# Estimates from a network trained on simulations for materials that may not exist (not calculations)

| Formula | Symmetry | Method | Shear modulus [GPa] |
|---|---|---|---|
| Mn7Fe7Cu2 | Im-3m | ML-r2SCAN meta-GGA | 64 |
| CaZn15Sn16Sb16As16 | P1 | ML-r²SCAN+rVV10 | 28 |
| ScZr7 | Immm | ML-r2SCAN meta-GGA | 44 |
| Mg2HgS3 | P-4m2 | ML-r²SCAN+rVV10 | 17 |
| Ga2SbAsSe2 | P3m1 | ML-r2SCAN meta-GGA | 14 |
| EuBiHf2O7 | Cc | ML-r2SCAN meta-GGA | 68 |
| MgPt7Sb2 | P-3m1 | ML-r2SCAN meta-GGA | 55 |
| Li2Ni7Zn3 | Fmmm | ML-r2SCAN meta-GGA | 59 |
| Rh2HfGa | I4/mmm | ML-r2SCAN meta-GGA | 84 |
| Ca4Mg3Zn11Ga8Au | Immm | ML-r2SCAN meta-GGA | 38 |
| Hf4ZnGa5Sn4Pt | R3 | ML-r2SCAN meta-GGA | 42 |
| Y3PdAl2 | P4/mmm | ML-r2SCAN meta-GGA | 35 |
| Cs2RbOsO4 | C2 | ML-r2SCAN meta-GGA | 10 |
| Ta3Zn9PdPt5 | P63/mmc | ML-r2SCAN meta-GGA | 63 |
| MgNiGeO4 | P4122 | ML-r²SCAN+U | 95 |
| Na11Sb3O13 | Pm | ML-r2SCAN meta-GGA | 32 |
| Y2GaAlGe | Pmmn | ML-r2SCAN meta-GGA | 50 |
| CaLa4Mg7Cu28 | C222 | ML-r2SCAN meta-GGA | 34 |
| Zr2CrGa2Au2O10 | I4/m | ML-DFT (PBEsol) | 54 |
| BiV2N6 | P-1 | ML-r²SCAN+U | 48 |
| CaYPtZn | Amm2 | ML-r2SCAN meta-GGA | 24 |
| Pt2ScSb | Pmn21 | ML-r2SCAN meta-GGA | 39 |
| ThAg2P2 | P-3m1 | ML-r2SCAN meta-GGA | 39 |
| Ta2Mo2AuSe5S2 | Pm-3m | ML-r²SCAN+rVV10 | 46 |
| NiRh2Te2 | Ibam | ML-r2SCAN meta-GGA | 56 |
| Mg6Mo2N9 | Immm | ML-r2SCAN meta-GGA | 82 |
| NaUO2(InO3) | P21/c | ML-r²SCAN+rVV10 | 31 |
| MnGaSe | Cm | ML-r²SCAN+rVV10 | 16 |
| MnSb2Se2S2 | C2 | ML-r2SCAN meta-GGA | 13 |
| Y3Fe23Si3 | R3m | ML-r2SCAN meta-GGA | 68 |
| CsSrRh9In11 | R3m | ML-r²SCAN+rVV10 | 27 |
| Sr2Zn7InCu3 | Immm | ML-r2SCAN meta-GGA | 26 |